Surrogate-model predictions

Formula, Symmetry, System, Functional, Remark, Result
ZB GaAs, -, C-on-As substitution and In at a site normally held by Ga on neighbouring sites, ML-predicted HSE06, -, reaction energy gain for C_As(-1) + In_Ga(0) → C_As–In_Ga(-1) 0.07 eV
Si, Fd-3m, "interstitial W atom in the -1 charge state, diamond-cubic", estimated r2SCAN, -, activation energy for migration 1.35 eV
wurtzite AlN, -, As_N-K_i complex, ML-predicted HSE06, -, "binding energy, neutral complex from neutral partners 0.2 eV"
HfO2, P21/c, "vacancy-assisted Y on Hf sites (with V_Hf) with charge -5, monoclinic", estimated HSE06, -, diffusion barrier 2.77 eV
4H-SiC, P63mc, nearest-neighbor pair of a Co atom at an interstitial site and Bi replacing a Si atom, estimated HSE06, shallow levels aren't counted, location of ε(0/-1) above the valence band edge 2.87 eV
bixbyite In2O3, -, complex of the C_O substitutional defect and the Ni_i defect at nearest-neighbour separation, estimated HSE06, -, binding energy (positive if they attract) (between neutral defects) 1.16 eV
Sc2O3, Ia-3, "W migration by the interstitial mechanism, bixbyite, charge +2", estimated r2SCAN, -, rate-limiting migration barrier 1.96 eV
wurtzite GaN, -, Mo on the Ga sublattice with S at a site normally held by N as its nearest neighbour, surrogate HSE06, shallow levels aren't counted, location of ε(+3/+2) above the valence band edge 0.74 eV
β-Ga2O3, -, nearest-neighbour configuration of substitutional Cu on the Ga site and Li at an interstitial site, surrogate HSE06, -, "complex binding energy, Cu_Ga(0) + Li_i(+1) → Cu_Ga–Li_i(+1) 0.4 eV"
zinc-blende CdTe, -, O_Te-Cu_i complex, ML-predicted HSE06, -, association energy for O_Te(0) + Cu_i(+1) → O_Te–Cu_i(+1) 0.14 eV
bixbyite Y2O3, -, C at a site normally held by Y in the first coordination shell of Sb at a site normally held by Y, estimated HSE06, -, stabilization energy of the pair in C_Y(-3) + Sb_Y(0) → C_Y–Sb_Y(-3) 1.71 eV
BeO, P63mc, "gold migration by the interstitial mechanism, wurtzite, charge +1", surrogate r2SCAN, -, long-range migration barrier 0.91 eV